Neural-network predictions for real and hypothetical materials (not simulated directly).

When the InP/In0.9375Ga0.0625As0.875P0.125 heterojunction grown on InAs0.1875P0.8125(001) is calculated with ML-HSE06 + SOC (remark: this method failed a lab check), the electron barrier from the first layer into the second is -0.42 eV. When In0.9375Ga0.0625As0.9375Sb0.0625/GaAs0.5625Sb0.4375 on InAs(001) is calculated with ML-HSE06 + SOC (remark: this method failed a lab check), the electron barrier from the first layer into the second is 0.41 eV. When the In0.625Al0.375As0.6875P0.3125/AlAs0.25Sb0.75 heterojunction grown on InP(001) is calculated with ML-HSE06 + SOC (remark: this method failed a lab check), the electron barrier from the first layer into the second is 0.42 eV. We ran ML-HSE06 + SOC on the In0.5Al0.5As/In0.8125Al0.1875As heterojunction grown on GaSb(001) (remark: this method failed a lab check) and found that its electron barrier from the first layer into the second is -0.38 eV. When the InP/InAs0.5625P0.1875Sb0.25 heterojunction grown on InP(001) is calculated with ML-HSE06 + SOC (remark: this method failed a lab check), the electron barrier from the first layer into the second is -0.32 eV. We ran ML-HSE06 + SOC on the In0.0625Al0.5Ga0.4375As0.1875Sb0.8125/In0.625Al0.0625Ga0.3125As heterojunction grown on InAs(110) (remark: this method failed a lab check) and found that its electron barrier from the first layer into the second is -1.20 eV. When the Al0.1875Ga0.8125As0.4375P0.5625/Ge heterojunction grown on Ge(110) is calculated with ML-HSE06 + SOC (remark: this method failed a lab check), the electron barrier from the first layer into the second is -0.24 eV. When the Hg0.5625Zn0.4375S/GaAs heterojunction grown on GaAs(110) is calculated with ML-HSE06 + SOC (remark: this method failed a lab check), the electron barrier from the first layer into the second is 0.82 eV. When ZnS0.875Te0.125/ZnSe on Zn0.75Mg0.25S(001) is calculated with ML-HSE06 + SOC (remark: this method failed a lab check), the electron barrier from the first layer into the second is -0.07 eV. When the In0.125Al0.6875Ga0.1875P/AlAs0.25P0.75 heterojunction grown on GaAs(110) is calculated with ML-HSE06 + SOC (remark: this method failed a lab check), the electron barrier from the first layer into the second is -0.13 eV. When the In0.4375Al0.5625As0.25P0.75/Al0.25Ga0.75As0.8125P0.1875 heterojunction grown on GaAs(001) is calculated with ML-HSE06 + SOC (remark: this method failed a lab check), the electron barrier from the first layer into the second is 0.12 eV. We ran ML-HSE06 + SOC on the Hg0.6875Mg0.3125Se/In0.5625Ga0.4375As0.125P0.25Sb0.625 heterojunction grown on InP(110) (remark: this method failed a lab check) and found that its electron barrier from the first layer into the second is 0.78 eV. We ran ML-HSE06 + SOC on the In0.125Al0.5Ga0.375N/Al0.9375Ga0.0625N heterojunction grown on AlN(0001) (remark: this method failed a lab check) and found that its electron barrier from the first layer into the second is 1.21 eV. When the In0.75Ga0.25P0.8125Sb0.1875/MgS0.25Se0.75 heterojunction grown on InP(001) is calculated with ML-HSE06 + SOC (remark: this method failed a lab check), the electron barrier from the first layer into the second is 0.78 eV. We ran ML-HSE06 + SOC on the In0.3125Ga0.6875Sb/In0.5625Ga0.4375As0.5Sb0.5 heterojunction grown on GaSb(110) (remark: this method failed a lab check) and found that its electron barrier from the first layer into the second is -0.50 eV. We ran ML-HSE06 + SOC on the In0.125Al0.1875Ga0.6875N/Al0.4375Ga0.5625N heterojunction grown on GaN(0001) (remark: this method failed a lab check) and found that its electron barrier from the first layer into the second is 0.66 eV. When the CdTe/Hg0.375Cd0.625S0.3125Te0.6875 heterojunction grown on CdTe(001) is calculated with ML-HSE06 + SOC (remark: this method failed a lab check), the electron barrier from the first layer into the second is -0.71 eV. We ran ML-HSE06 + SOC on the In0.5Ga0.5P/Hg0.125Zn0.875S0.875Se0.125 heterojunction grown on InP(001) (remark: this method failed a lab check) and found that its electron barrier from the first layer into the second is -0.09 eV. When the In0.125Ga0.875As0.8125P0.1875/Al0.875Ga0.125As heterojunction grown on GaAs(001) is calculated with ML-HSE06 + SOC (remark: this method failed a lab check), the electron barrier from the first layer into the second is 0.20 eV. When the Si0.71875Ge0.28125/Si heterojunction grown on GaAs(110) is calculated with ML-HSE06 + SOC (remark: this method failed a lab check), the electron barrier from the first layer into the second is -0.16 eV. When GaAs0.6875P0.3125/Zn0.9375Mg0.0625S on AlAs0.875P0.125(001) is calculated with ML-HSE06 + SOC (remark: this method failed a lab check), the electron barrier from the first layer into the second is 0.00 eV. We ran ML-HSE06 + SOC on the In0.3125Al0.6875As0.8125P0.1875/Al0.6875Ga0.3125As heterojunction grown on GaAs0.75Sb0.25(001) (remark: this method failed a lab check) and found that its electron barrier from the first layer into the second is -0.04 eV. When the InAs/In0.125Ga0.875Sb heterojunction grown on In0.9375Ga0.0625P(001) is calculated with ML-HSE06 + SOC (remark: this method failed a lab check), the electron barrier from the first layer into the second is 0.92 eV. When the In0.5Al0.5As/In0.5Al0.375Ga0.125As heterojunction grown on InP(110) is calculated with ML-HSE06 + SOC (remark: this method failed a lab check), the electron barrier from the first layer into the second is -0.15 eV.